Machine-learned estimates follow: all values approximate what the named method would give, and none is a calculation or measurement. Some random noise has been added.

Our ML-predicted HSE06 estimate of the binding energy (positive if they attract) (between neutral defects) for the complex formed by Si at the O position and P at the Hf position in monoclinic HfO2 is 5.35 eV.
If ML-predicted r²SCAN is used for an interstitial tantalum atom at the interface of SiGe(110) with an overlayer of Y3Si5 (remark: an idealized interface), the resulting segregation energy (final minus initial energy as the dopant leaves the semiconductor interior for the best interface site) is -2.2 eV.
The ML-predicted r2SCAN+rVV10 prediction for the work of separation (relaxed separated slabs minus the joined interface, per unit area, with the impurity on its preferred side) of an interface holding 1.2e15 carbon atoms per square centimetre between Pb(111) and B-terminated aluminium diboride-structured TaB2(0001) (remark: this method has passed no lab check, and failed one on pairs that react) is 0.4 J/m².
Modelling Ni(111) on rock salt-structured ZrN(110) with 1/2 ML of fluorine where the two meet (remark: not checked against measurements) with ML-predicted r²SCAN, one finds that the separation energy per unit area (after relaxation, impurity kept on the side that minimizes the energy) is about 0.1 J/m².
The best-site segregation energy (interface minus semiconductor interior) that ML-predicted r²SCAN assigns to nitrogen at a site normally held by Si at the ZrVSi (relaxed from COD 9008332)/Si(110) interface (remark: an idealized interface) is -3.2 eV.
Question: For Fe on Si's site next to interstitial Ni in zinc-blende SiGe (F-43m, an ordered alloy), what is the binding energy (positive if bound) for neutral pair from neutral constituents in ML-predicted HSE06? Answer: about 2.1 eV.
Result for Pt(001) in contact with SiO2(111) (α-cristobalite type) across an interface containing sulfur at 1.9 atoms per nm² (remark: not checked against measurements), ML-predicted r²SCAN level, work of separation (relaxed, with the impurity staying on whichever surface gives the lower energy): about 0.08 J/m².
The predicted E_b for neutral pair from neutral constituents (positive means attraction) for the Si-Si pair (Si_S–Si_S) in 2H-tungsten(IV) sulfide, using ML-predicted HSE06, is 0.9 eV.
According to ML-predicted r²SCAN, the segregation energy (dopant energy at the best interface site minus that inside the semiconductor) for hafnium at an interstitial site at the junction of NbGe2 and SiGe(110) (remark: an idealized interface) equals -3.3 eV.
For the Mo(110)/SiO2(0001) (quartz type) interface after the addition of a sheet density of 8.5e14 chromium atoms per cm² (remark: not checked against measurements), the relaxed separation work (lower of the values for leaving the impurity on the film or on the substrate) at the ML-predicted r²SCAN level of theory is about 0.3 J/m².
When the Ta(110)/M′-fergusonite-structured YTaO4(010) junction incorporating fluorine at a dose of 1.2e15 cm^-2 (remark: not checked against measurements) is treated with ML-predicted r²SCAN, the relaxed work of separation is 0.1 J/m².
We report the ML-predicted HSE06 association energy (positive = bound) for neutral defects for Ga(Si)–N(O) in alpha-quartz SiO2 (P3_221) as about 1.09 eV.
The sequential binding energy (energy with which the preformed neutral cluster holds one further neutral interstitial) for zirconium at an interstitial site added to a vacant site bordered by one As in substitutional positions in α-germanium, according to ML-predicted HSE06, is 2.6 eV.
Within ML-predicted HSE06, the incremental interstitial binding energy for boron at an interstitial site added to a vacancy with three C on neighbouring lattice sites in diamond cubic Si (remark: all defects neutral) comes to 4.1 eV.
Evaluating the binding energy of the complex (neutral pair from neutral constituents, energy cost of separating the pair) for Zr on a lattice site paired with interstitial Nb in Ge with ML-predicted HSE06 gives 1.9 eV.
